Surrogate-model predictions

Q: What does ML-r²SCAN+rVV10 give for R3̄m BaGeF₆(011̄2)/P3₁21 GeO₂(101̄1)?
A: The work of separation (WoS) is 1 J m-2.

Q: What does ML-r²SCAN+rVV10 give for Al(001) bonded to C54-type TiSi₂(010) (remark: this method has passed no lab check, and failed one on pairs that react)?
A: The interfacial cleavage energy is 2.6 J m-2.

Q: What does ML-r²SCAN+rVV10 give for P2₁/c MoO₂(101̄)/R3̄ ZnPtF₆(011̄2) (remark: this method failed a lab check: work of separation)?
A: The work of separation (WoS) is 1.1 J m-2.

Task: estimate the ML-r²SCAN+rVV10 result for Cmcm TiSi₂(010)/P6₃/mmc Mg(101̄0).
Answer: work of separation (WoS) 1.9 J m-2

Q: What does ML-r²SCAN+rVV10 give for Pnma IrGe(101)/Fm3̄m ErSb(100)?
A: The work of separation (WoS) is 1.8 J m-2.

Task: estimate the ML-r²SCAN+rVV10 result for Pm3̄m LaPb₃(111)/Fm3̄m Cu(100).
Answer: work of separation (WoS) 2 J m-2

Task: estimate the ML-r²SCAN+rVV10 result for Pm3̄m LiTl(100)/P3₁21 GaAsO₄(011̄2) (remark: this method failed a lab check: work of separation).
Answer: work of separation (WoS) 2.2 J m-2

Q: What does ML-r²SCAN+rVV10 give for Im3̄m Cr(110)/I4/m Nb₄N₅(100)?
A: The work of separation (WoS) is 3.4 J m-2.

Q: What does ML-r²SCAN+rVV10 give for P4/nmm AgLaOS(102)/Pm3̄m CsCl(100)?
A: The work of separation (WoS) is 0.5 J m-2.

Q: What does ML-r²SCAN+rVV10 give for Pm3̄m YAg(111)/R3̄m PtTe(0001)?
A: The work of separation (WoS) is 1.8 J m-2.

Q: What does ML-r²SCAN+rVV10 give for P3̄m1 Ti₂O(0001)/P6₃/mmc Ru₂B₃(101̄1)?
A: The work of separation (WoS) is 5.9 J m-2.

Task: estimate the ML-r²SCAN+rVV10 result for F4̄3m CdS(111)A/P6₃/mmc LaSeF(0001).
Answer: work of separation (WoS) 1 J m-2

Q: What does ML-r²SCAN+rVV10 give for F-43m AlAs(100) on I41/a SrZnF4(001)?
A: The work of separation (WoS) is 1.7 J m-2.

Task: estimate the ML-r²SCAN+rVV10 result for I4/mmm VNi₃(001)/P2₁ HfZrO₄(001) [ferroelectric hafnia (100)] (remark: this method failed a lab check: work of separation).
Answer: work of separation (WoS) 3.1 J m-2

Q: What does ML-r²SCAN+rVV10 give for I-42m Cu2ZnGeSe4(001) on Pnma NaMgF3(101)?
A: The work of separation (WoS) is 0.5 J m-2.

Task: estimate the ML-r²SCAN+rVV10 result for C2/m Ni₃Sn₄(100)/P6₃/mmc ZrNi₃(101̄1).
Answer: work of separation (WoS) 3.6 J m-2

Q: What does ML-r²SCAN+rVV10 give for Fm3̄m Co₂FeAl(110)/Pbca PdSe₂(001) (remark: this method failed a lab check: work of separation)?
A: The work of separation (WoS) is 1.8 J m-2.

Task: estimate the ML-r²SCAN+rVV10 result for Fm-3m Pt(100) on R-3 Pd20Te7(11-20).
Answer: work of separation (WoS) 3.1 J m-2

Task: estimate the ML-r²SCAN+rVV10 result for P3̄1m Ta₂N(101̄0)/P6₃/mmc Ru(101̄0).
Answer: work of separation (WoS) 5 J m-2

Q: What does ML-r²SCAN+rVV10 give for I-42d ZnSnSb2(110) on P42/mnm MgH2(110)?
A: The work of separation (WoS) is 0.7 J m-2.

Q: What does ML-r²SCAN+rVV10 give for Pnma BaCu₂S₂(001)/Fm3̄m Li₃Sb(111)?
A: The work of separation (WoS) is 1.1 J m-2.

Task: estimate the ML-r²SCAN+rVV10 result for Pnma IrGe(001)/P4₃2₁2 ZnP₂(001) (remark: this method failed a lab check: work of separation).
Answer: work of separation (WoS) 1.4 J m-2

Q: What does ML-r²SCAN+rVV10 give for P2₁/c MoO₂(100)/P2₁/c Bi₂O₃(010) (remark: this method failed a lab check: work of separation)?
A: The work of separation (WoS) is 0.8 J m-2.

Task: estimate the ML-r²SCAN+rVV10 result for Fm3̄m Al(110)/P6₃/mmc Ta₃AlC₂(0001).
Answer: work of separation (WoS) 3.6 J m-2

Q: What does ML-r²SCAN+rVV10 give for Cmcm CaAg(001) on I4/mcm Ir3Si(110)?
A: The work of separation (WoS) is 3.3 J m-2.

Task: estimate the ML-r²SCAN+rVV10 result for Fd3̄m LuRh₂(100)/Pnma GdScO₃(100) (remark: this method failed a lab check: work of separation).
Answer: work of separation (WoS) 2.2 J m-2

Task: estimate the ML-r²SCAN+rVV10 result for Pm3̄m ScPd₃(111)/R3̄m Bi₂Te₂Se(0001) (remark: this method failed a lab check: work of separation).
Answer: work of separation (WoS) 1.3 J m-2

Task: estimate the ML-r²SCAN+rVV10 result for P63/mmc MnAs(10-10) on Fm-3m NaCl(100) (remark: this method failed a lab check: work of separation).
Answer: work of separation (WoS) 0.2 J m-2

Q: What does ML-r²SCAN+rVV10 give for Pnma SrNbO₃(101)/P6₃/mmc Ta₄AlC₃(0001)?
A: The work of separation (WoS) is 2.7 J m-2.

Q: What does ML-r²SCAN+rVV10 give for P6/mmm TaB₂(101̄1)/Ia3̄ Ho₂O₃(110) (remark: this method failed a lab check: work of separation)?
A: The work of separation (WoS) is 1.5 J m-2.

Task: estimate the ML-r²SCAN+rVV10 result for Cc Ga₂Se₃(010)/Cmcm AgCuS(010).
Answer: work of separation (WoS) 0.6 J m-2

Task: estimate the ML-r²SCAN+rVV10 result for Pt(111) bonded to 4H-type SiC(101̄0) (remark: this method failed its lab check).
Answer: interfacial cleavage energy 3.8 J m-2